Approximate values: calculated results with some random noise added.

System: C in place of As at the interface of In0.25Ga0.75As on GaAs(001) (0.78×10¹⁴ per cm²); functional: approximate r²SCAN; E(solute at interface) − E(solute in bulk In0.25Ga0.75As): about 0.05 eV.
Approximate r2SCAN+rVV10 with HSE06 band edges | Pt(100) deposited on PdS(001) (remark: this method failed a lab check: a barrier's change between two metals on one substrate) | electron barrier height | -0.4 eV
Approximate r2SCAN+rVV10 with HSE06 band edges puts the hole barrier height for TaN(11-20) (P-62m) deposited on SrTiO3(100) (remark: this method failed a lab check: a barrier's change between two metals on one substrate) at 3.12 eV.
In the case of the Cl–vacancy complex (ClSe–VZn) in zinc-blende ZnSe (F-43m), the binding energy for neutral defects (energy released on pairing) from approximate HSE is 2.8 eV.
At the approximate r²SCAN level, the migration barrier height along [0 1 0] for interstitial K (K_i) diffusion in monoclinic ZrO2 (q = +1) is about 1.55 eV.
The approximate HSE data give the (+/2-) defect level above the top of the valence band for the Si–vacancy complex (SiLa–VLa) in hexagonal La2O3 (P-3m1) (remark: the host may rearrange around Si_La–v_La(+1); Si_La–v_La can rearrange into a lower defect) as 1.19 eV.
Modelling the N–W complex (NO–WIn) in bixbyite In2O3 (Ia-3) with approximate HSE, one finds that the metastable (4+/3+) defect level below the bottom of the conduction band is 1.64 eV.
The short answer is that the approximate r²SCAN diffusional activation energy for Zr migration by the vacancy mechanism in Ta (Im-3m, bcc, on Ta's site, paired with a vacancy of Ta) is about 3.02 eV.
Q: What is the approximate HSE06+SOC barrier height for holes going from Al0.3125Ga0.6875P to Al0.125Ga0.875P for the interface of AlxGa1−xP (x = 0.3125) with AlxGa1−xP (x = 0.125) (substrate: Al0.125Ga0.875P(110))? A: about -0.3 eV.
Result for Pnma GeSe(001) on F-43m LuNiSb(110), approximate r2SCAN+rVV10 with HSE06 band edges level, barrier height for electrons going from LuNiSb to GeSe: 0.19 eV.
The approximate HSE06+SOC number for the barrier height for electrons going from InP to Zn0.5625Mg0.4375S0.4375Te0.5625 of the interface of InP with Zn0.5625Mg0.4375S0.4375Te0.5625 (substrate: InP(110)) (remark: this method failed a lab check: barrier for electrons) is about 0.7 eV.
For vacancy-mediated Nb diffusion on the Au sublattice in fcc Au, we find the approximate r²SCAN energy barrier for three-dimensional migration to be about 1.5 eV.
